Estimated by a model fitted to DFT

gallium mononitride, pair made of a substitutional beryllium impurity at the gallium site and a substitutional sodium impurity at the gallium site
functional: surrogate HSE06
remark: shallow levels aren't counted
transition level ε(-2/-3) measured from the VBM: 2 eV

θ-aluminum(III) oxide, tantalum interstitial migration, 4+ charge state
functional: ML-estimated r2SCAN
migration barrier: 1.81 eV